According to ML-r2SCAN with HSE06's shift, amorphous Te42As37Se21 (remark: a learned potential made the glass; this method failed a lab check) has an estimated Tauc-plot optical bandgap of 0.87 eV.
At the ML-r2SCAN with HSE06's shift level, amorphous Al46Hf46Ta8 oxide (remark: a learned potential made the glass; this method failed a lab check) shows an estimated Tauc-plot optical bandgap of 5.25 eV.
According to ML-r2SCAN with HSE06's shift, amorphous Ge45Te43Si12 (remark: a learned potential made the glass; this method failed a lab check) has an estimated Tauc-plot optical bandgap of 0.51 eV.
At the ML-r2SCAN with HSE06's shift level, amorphous ZrO2-Bi2O3-Nb2O5 (molar ratio 71.8:19.9:8.3) (remark: a learned potential made the glass; this method failed a lab check) shows an estimated Tauc-plot optical bandgap of 3.87 eV.
According to ML-r2SCAN with HSE06's shift, amorphous Te44In28Si17S11 (remark: a learned potential made the glass; this method failed a lab check) has an estimated Tauc-plot optical bandgap of 0.96 eV.
According to ML-r2SCAN with HSE06's shift, amorphous Se52Ga40Ge8 (remark: a learned potential made the glass; this method failed a lab check) has an estimated Tauc-plot optical bandgap of 1.47 eV.
According to ML-r2SCAN with HSE06's shift, amorphous Si0.72La0.28O1.05N0.54 (remark: a learned potential made the glass; this method failed a lab check) has an estimated Tauc-plot optical bandgap of 4.85 eV.
According to ML-r2SCAN with HSE06's shift, amorphous Te47Se36Si17 (remark: a learned potential made the glass; this method failed a lab check) has an estimated Tauc-plot optical bandgap of 0.92 eV.